Learned estimates of DFT results for known or invented materials (not simulated directly)

Formula  Theory  Bulk modulus K [GPa]
AlB2-type uranium diboride  ML-r²SCAN  212